# Estimates from a network trained on simulations (not first-principles results)

ZnCa5As (P4/mmm) by ML-r2SCAN → absorptive part of the interband relative permittivity at 5 eV 4.1